README: all listed values are machine-learned estimates of what the stated method would give and should not be cited as calculations or measurements. Some random noise has been added.

The E_b (neutral pair from neutral constituents, isolated defects minus complex) for a vacancy of Zn next to Te on S's site in zinc-blende ZnS (F-43m), according to ML-estimated HSE06, is about 0.88 eV.
The work of separation (relaxed separated slabs minus the joined interface, per unit area, with the impurity on its preferred side) obtained with ML-estimated r2SCAN+rVV10 for a film of NiAl(110) on Ti2N(110) with 4.8 O atoms per square nanometre at the interface (remark: this method has passed no lab check, and failed one on pairs that react) is 1.71 J m⁻².
Here the bulk-to-interface transfer energy (dopant energy at the best interface site minus that in the semiconductor) for Ga on the Ge sublattice at an interface site in the TiIr/Ge(001) stack (remark: an idealized interface) is given by ML-estimated r2SCAN as -0.72 eV.
The value we adopt for the ML-estimated HSE06 pair binding energy (neutral defects, isolated defects minus complex) of an arsenic–bromine defect pair (AsSi–BrGe) in zincblende SiGe (No. 216, compositionally ordered alloy) is about 1.1 eV.
The relaxed separation work obtained with ML-estimated r2SCAN+rVV10 for the Nb(110)/HfSi2(111) boundary decorated with O at a dose of 9.6e14 cm^-2 (remark: this method has passed no lab check, and failed one on pairs that react) is 1.39 J m⁻².
